Formula & Space group & Theory & Ionization potential [eV] \\
\hline
Cd2GeSe4 (101) surface & #121 & ML-DFT (r2SCAN) & 6.07 \\
Tl2HfO3 (010) surface & #62 & ML-DFT (r2SCAN) & 4.99 \\